an ML model of a dielectric-dependent hybrid with spin–orbit coupling predicts that the junction between β-Ga$_2$O$_3$ and β-(Al$_{0.625}$Ga$_{0.375}$)$_2$O$_3$, pseudomorphic on β-Al$_{1.5}$In$_{0.5}$O$_3$(001) (remark: this method failed a lab check) has an electron barrier from the first layer into the second of 1.11 eV.

an ML model of a dielectric-dependent hybrid with spin–orbit coupling gives the junction between SrZr$_{0.25}$Hf$_{0.75}$O$_3$ and NaTaO$_3$, pseudomorphic on CaZr$_{0.5}$Ge$_{0.5}$O$_3$(001) (remark: this method failed a lab check) an electron barrier from the first layer into the second of -1.74 eV.

an ML model of a dielectric-dependent hybrid with spin–orbit coupling gives the junction between PbHfO$_3$ and LaAl$_{0.5}$Y$_{0.5}$O$_3$, pseudomorphic on SrTiO$_3$(001) (remark: this method failed a lab check) an electron barrier from the first layer into the second of 2.81 eV.

an ML model of a dielectric-dependent hybrid with spin–orbit coupling gives the junction between Na$_{0.5}$Ag$_{0.5}$TaO$_3$ and Sr$_{0.5}$Ca$_{0.5}$SnO$_3$, pseudomorphic on NaTaO$_3$(001) (remark: this method failed a lab check) an electron barrier from the first layer into the second of 0.41 eV.

an ML model of a dielectric-dependent hybrid with spin–orbit coupling gives the junction between LaAl$_{0.75}$Y$_{0.25}$O$_3$ and KNbO$_3$, pseudomorphic on SrTiO$_3$(001) (remark: this method failed a lab check) an electron barrier from the first layer into the second of -3.41 eV.

an ML model of a dielectric-dependent hybrid with spin–orbit coupling predicts that the junction between KTa$_{0.5}$Nb$_{0.5}$O$_3$ and PbSnO$_3$, pseudomorphic on SrSnO$_3$(001) (remark: this method failed a lab check) has an electron barrier from the first layer into the second of 0.34 eV.

an ML model of a dielectric-dependent hybrid with spin–orbit coupling predicts that the junction between β-(Al$_{0.125}$Ga$_{0.875}$)$_2$O$_3$ and β-Al$_{1.25}$In$_{0.25}$Ga$_{0.5}$O$_3$, pseudomorphic on β-Al$_{0.75}$Ga$_{1.25}$O$_3$(010) (remark: this method failed a lab check) has an electron barrier from the first layer into the second of 0.48 eV.

an ML model of a dielectric-dependent hybrid with spin–orbit coupling predicts that the junction between Ba$_{0.5}$Sr$_{0.5}$TiO$_3$ and YScO$_3$, pseudomorphic on LSAT(001) (remark: this method failed a lab check) has an electron barrier from the first layer into the second of 3.25 eV.